SnGeSeS in Pmc21 by ML-r2SCAN meta-GGA -> ε_s 27.4
C8H7O9Tb in P-1 by ML-r2SCAN meta-GGA -> ε_s 5.44
InSbTe3 in Pnma by ML-r2SCAN and r2SCAN+rVV10 -> ε_s 33.0
Ca3TiMo2O9 in C2 by ML-r2SCAN+U and PBEsol+U -> ε_s 34.5